Estimated by a model fitted to DFT

Crystal & Method & Remark & W_sep [J/m²] \\
\hline
Ti2C(110) (Fd-3m) on top of SiC(110) (F-43m) & surrogate r²SCAN+rVV10 & this method failed a lab check: work of separation & 5 \\
Pt5Se4(001) (P2_1/c) on top of ThN(100) (Fm-3m) & surrogate r²SCAN+rVV10 & - & 2.3 \\
BaSe(100) (Fm-3m) on top of Ca2Ge(100) (Pnma) & surrogate r²SCAN+rVV10 & - & 0.9 \\
R-3c Ni3C(10-14) on Fm-3m Rh(100) & surrogate r²SCAN+rVV10 & - & 4.4 \\
In(101)/rhombohedral trifluoride-structured AlF3(11−20) & surrogate r²SCAN+rVV10 & this method failed a lab check: a work of adhesion's change between two substrates & 0.2 \\
YIr2(111) (Fd-3m) on top of AlB2(0001) (P6/mmm) & surrogate r²SCAN+rVV10 & - & 4.4 \\
W5Si3(100) (I4/mcm) on top of Li(100) (Im-3m) & surrogate r²SCAN+rVV10 & - & 2.2 \\
HoNiSb(110) (F-43m) on top of CuInO2(01-12) (R-3m) & surrogate r²SCAN+rVV10 & - & 1.9 \\
YMg(110) (Pm-3m) on top of TaSi2(10-10) (P6_422) & surrogate r²SCAN+rVV10 & - & 2.9 \\
Zr2Ni(211) (I4/mcm) on top of IrSb3(110) (Im-3) & surrogate r²SCAN+rVV10 & this method failed a lab check: work of separation & 3.2 \\
Y5Si3(10-10) (P6_3/mcm) on top of YF3(010) (Pnma) & surrogate r²SCAN+rVV10 & this method failed a lab check: work of separation & 1.2 \\
R-3m SrCN2(01-12) on Pm-3m ScF3(100) & surrogate r²SCAN+rVV10 & - & 0.9 \\
IrSi(010) (Pnma) on top of LaCd(111) (Pm-3m) & surrogate r²SCAN+rVV10 & - & 3.2 \\
W(111) (Pm-3n) on top of Pd3P2S8(0001) (P-3m1) & surrogate r²SCAN+rVV10 & this method failed a lab check: work of separation & 2.9 \\
Cmce Ga(111) on Fm-3m Al(111) & surrogate r²SCAN+rVV10 & - & 1.6 \\
Ti5Si3(10-10) (P6_3/mcm) on top of DyCl3(021) (Cmcm) & surrogate r²SCAN+rVV10 & this method failed a lab check: work of separation & 1.3 \\
AlGaN2(010) (Pmc2_1) [wurtzite (10-10)] on top of 4H SiC(0001)B & surrogate r²SCAN+rVV10 & - & 3 \\
Cmcm FeAl6(001) on Fm-3m Cs2PbCl6(111) & surrogate r²SCAN+rVV10 & this method failed a lab check: work of separation & 1.9 \\
MgCu2(110) (Fd-3m) on top of NiSi(001) (Pnma) & surrogate r²SCAN+rVV10 & - & 3.2 \\
CuPd(110)/ruthenium diboride-structured RuB2(210) & surrogate r²SCAN+rVV10 & this method has passed no lab check, and failed one on pairs that react & 3.4 \\
Li2O(111) (Fm-3m) on top of NdSF(001) (P4/nmm) & surrogate r²SCAN+rVV10 & - & 0.4 \\
ScAlN2(110) (Pmc2_1) [wurtzite (10-10)] on top of Ag2O(110) (Pn-3m) & surrogate r²SCAN+rVV10 & - & 2 \\
NaScO2(0001) (R-3m) on top of CaTiO3(001) (Pnma) & surrogate r²SCAN+rVV10 & - & 0.7 \\
Fm-3m ZrN(100) on Fd-3m Ca2Ta2O7(100) & surrogate r²SCAN+rVV10 & this method failed a lab check: work of separation & 1 \\